Output of a DFT surrogate for real and hypothetical materials.

With ML-r2SCAN, we obtain for a neutral missing In atom in InCuY (P-62m, no. 189) (In-rich) a formation enthalpy of 2.2 eV.

Calculations on a neutral missing O atom in Pb₂Li₆O₇ (P-1, no. 2) (O-rich) with ML-r2SCAN yield a formation enthalpy of 2.0 eV.

With ML-r2SCAN, we obtain for a neutral O vacancy in C18H18N4NiO6 (P1) (O-rich) a formation enthalpy of 3.1 eV.

Calculations on a neutral missing P atom in Ni₁₂Tm₂P₇ (P-6, no. 174) (P-rich) with ML-r2SCAN yield a formation enthalpy of 1.9 eV.

With ML-r2SCAN, we obtain for a neutral Ag vacancy in SrAgSi4 (Cmcm) (Ag-rich) a formation enthalpy of 0.6 eV.

Calculations on a neutral missing Al atom in AlRe₄Ti₅ (P4/m, no. 83) (Al-rich) with ML-r2SCAN yield a formation enthalpy of 3.2 eV.

Calculations on a neutral missing Mn atom in Cd₂Er₃Mn (Cmmm, no. 65) (Mn-rich) with ML-r2SCAN yield a formation enthalpy of 0.9 eV.

With ML-r2SCAN, we obtain for a neutral Co vacancy in W2CoTc3 (P21/m) (Co-rich) a formation enthalpy of 2.4 eV.